Surrogate-model predictions (not calculations)

Within ML-r²SCAN+U+rVV10, O16 Ti1 Zn7 in P-3m1 is found to have a shear elastic modulus of 56 GPa. Within ML-r²SCAN+rVV10 with HSE06 band edges, a TiAl(101)/SiSe2(100) stack (remark: this method failed a lab check) is found to have a Schottky barrier Φn of 0.96 eV. Within ML-r²SCAN, K2Mg4USi4O16 in P-1 is found to have a hole effective mass of 9.2 m0. Within ML-r²SCAN, amorphous Ni42Si33Ta25 oxynitride with 71% N (remark: a learned potential made the glass) is found to have a static relative permittivity of 15.3. Within ML-r²SCAN+rVV10, Br6 Cd1 Hf1 in R-3m is found to have a hole effective mass of 1.56 m0. Within ML-r²SCAN, Be5 Po4 S6 Sr5 in Pc is found to have a formation enthalpy of -1.46 eV/atom. A vacant Ta site in Bi1 O19 Ta7 in P-6c2 (optimal growth conditions for forming the defect) was studied in ML-r²SCAN with HSE06 band edges (remark: further charges may be stable), where its formation energy for EF in the middle of the band gap equals 4.28 eV. Within ML-r²SCAN with HSE06's shift, melt-quenched amorphous phosphorus-selenium (30 at.% P and 70 at.% Se) (remark: a learned potential made the glass; this method failed a lab check) is found to have an estimated E_Tauc of 1.68 eV. La2SiO4 in P21 was studied in ML-r²SCANh, where its high-frequency dielectric constant equals 4.91. Within ML-HSE06 + SOC, the junction between GaSb0.1875As0.8125 and Ga0.3125In0.6875As, pseudomorphic on In0.75Al0.25As(001) (remark: this method failed a lab check) is found to have a valence band lineup (GaAs0.8125Sb0.1875 measured from In0.6875Ga0.3125As) of 0.32 eV. Within ML-r²SCAN, a (001)-oriented Mg2 Rh3 Sc1 surface in P-3m1 is found to have an E_vac − EF of 3.86 eV. Pd1 Se2 Th1 in P2_1/c (for T = 300 K) was studied in ML-r²SCAN+rVV10, where its κL (isotopically pure) equals 1.06 W m⁻¹ K⁻¹. Within ML-r²SCAN, a (112)-oriented Mo2 Os2 Ru5 surface in P2_1/m is found to have an E_vac − EF of 4.88 eV. Within ML-r²SCAN+rVV10, amorphous Si86La10Al4 oxynitride with 62% N (remark: a learned potential made the glass) is found to have a formation energy per atom of -1.82 eV/atom. Within ML-r²SCAN, I3 Na7 O2 in I4/mmm is found to have a low-frequency dielectric constant of 8.3. Within ML-r²SCAN, TiPt8 on AlP(001) is found to have an energy per unit interface area of -0.16 J/m². CaF2(110) covered by ZnGa2S4(100) was studied in ML-r²SCAN+rVV10 (remark: this method failed a lab check), where its ideal work of separation equals 0.19 J/m². La2 Rh3 Tl2 in R-3m was studied in ML-r²SCAN+rVV10, quasi-harmonic to first order, where its mean linear thermal expansion coefficient at 300 K from r2SCAN equals 13.6 10⁻⁶/K. The (100) surface of Sc6Zr2N in C2/c was studied in ML-r²SCAN, where its E_vac − EF equals 3.36 eV. Sr3CaO4 in R-3m was studied in ML-HSE, where its formation enthalpy equals -2.82 eV/atom. Within ML-r²SCAN with HSE06 band edges, the O self-interstitial in Bi1 Hf1 O8 Ti2 in P-42m (remark: further charges may be stable) is found to have a (+/0) thermodynamic transition level above the valence band edge of 0.65 eV. Cu1 S2 Se1 Sr1 Y1 in Cmcm was studied in ML-r²SCAN+rVV10, where its isotopically pure average lattice thermal conductivity at 300 K (r2SCAN, BTE) equals 2.74 W m⁻¹ K⁻¹. Within ML-r²SCAN, Y3GaS6 in Cmc21 (remark: without LO-TO splitting) is found to have an ω_max(Γ) of 380 cm-1. Within ML-HSE, a Cl-on-O substitution in tellurium dioxide in P2_12_12_1 (remark: further charges may be stable) is found to have a (0/-) thermodynamic transition level above the valence band edge of 3.11 eV. In0.8125Al0.1875P/Zn0.3125Cd0.6875Se on InP(110) was studied in ML-HSE06 + SOC (remark: this method failed a lab check), where its valence band lineup (In0.8125Al0.1875P measured from Zn0.3125Cd0.6875Se) equals 0.30 eV. Within ML-r²SCAN and HSE06, BaMg2P2 in P-3m1 is found to have a low-frequency dielectric constant of 13.7. the junction between Ga0.1875In0.8125As and Al0.25In0.75As, pseudomorphic on In0.5Al0.5As(110) was studied in ML-HSE06 + SOC (remark: this method failed a lab check), where its conduction band lineup (In0.75Al0.25As measured from In0.8125Ga0.1875As) equals 0.30 eV. the Ir(001)/Ga-terminated Ti2GaC(0001) interface was studied in ML-r²SCAN+rVV10 (remark: this method failed a lab check), where its ideal work of separation equals 5.07 J/m². O12 Tl2 W3 Zr1 in C2 was studied in ML-r²SCAN, where its hole effective mass equals 3.9 m0. Within ML-r²SCAN, Tc3Ni/amorphous HfO2 (remark: a learned potential made the glass; this method failed a lab check) is found to have an effective work function of 4.17 eV. Within ML-r²SCAN+rVV10 with HSE06 band edges, a Pd-on-Cu substitution in Cu2 K1 Nb1 Se4 in Ama2 (remark: further charges may be stable) is found to have a (0/-) thermodynamic transition level above the valence band edge of 1.14 eV. Within ML-r²SCAN+rVV10, P3121 B2O3(01-11) on R-3m PdCoO2(01-12) (remark: this method failed a lab check) is found to have an ideal work of separation of 0.74 J/m².